Machine-learning estimates, not calculations

{"compound": "o-hafnia", "space_group": "Pca21", "system": "Si substituting for Hf neighboring vanadium at an interstitial site", "method": "ML-estimated HSE", "remark": "shallow levels aren't counted", "(2-/3-) defect level above the top of the valence band [eV]": 5.39}
{"compound": "wurtzite AlN", "system": "O_N substitutional defect paired with interstitial C at nearest-neighbour distance", "method": "ML-HSE06", "remark": "shallow levels aren't counted", "(+2/+1) level measured from the valence band maximum [eV]": 1.41}
{"compound": "4H-SiC", "system": "complex of a Ca_Si substitution and Cu on the C site", "method": "estimated HSE06", "remark": "shallow levels aren't counted", "energy of the -3/-4 transition above the valence band top [eV]": 3.11}
{"compound": "c-Si", "system": "Au_Si substitutional defect directly beside Sc on the Si sublattice", "method": "ML-HSE06", "remark": "shallow levels aren't counted", "location of ε(0/-1) above the valence band edge [eV]": 0.8}
{"compound": "monoclinic Ga2O3", "system": "In_Ga-Se_O pair", "method": "surrogate HSE06", "remark": "shallow levels aren't counted", "+4/+2 ionization level above the VBM [eV]": 0.66}